Approximate values from a learned model for real and hypothetical materials (not calculations).

Ga$_{0.6875}$In$_{0.3125}$As/Ga$_{0.6875}$In$_{0.3125}$P interface, coherently strained to (110)-oriented GaAs$_{0.875}$P$_{0.125}$ / ML-HSE06 + SOC (remark: this method failed a lab check) / hole barrier from In$_{0.3125}$Ga$_{0.6875}$As into In$_{0.3125}$Ga$_{0.6875}$P 0.66 eV
Si$_{0.09375}$Ge$_{0.8125}$Sn$_{0.09375}$/Si$_{0.78125}$Ge$_{0.125}$Sn$_{0.09375}$ interface, coherently strained to (001)-oriented Ge / ML-HSE06 + SOC (remark: this method failed a lab check) / hole barrier from Si$_{0.09375}$Ge$_{0.8125}$Sn$_{0.09375}$ into Si$_{0.78125}$Ge$_{0.125}$Sn$_{0.09375}$ 0.49 eV